These calculated values have been blurred a little, so none is exact

Task: estimate the approximate DFT-HSE06 result for H in an interstitial position neighboring a La atom occupying a Zr lattice site (H$_{i}$–La$_{Zr}$) in monoclinic zirconium(IV) oxide (remark: the host may rearrange around La_Zr–H_i(+2); the host may rearrange around La_Zr(+2)).
Answer: association energy (Fermi level at the host's own trapped hole's level, energy cost of separating the pair) 0.07 eV

Q: What does approximate DFT-HSE06 give for a Sc atom occupying a Hf lattice site neighboring an Al atom occupying a Hf lattice site (ScHf–AlHf) in ferroelectric orthorhombic hafnium(IV) oxide (remark: the host may rearrange around Al_Hf–Sc_Hf(0))?
A: The (0/2-) CTL above the VBM is 1.41 eV.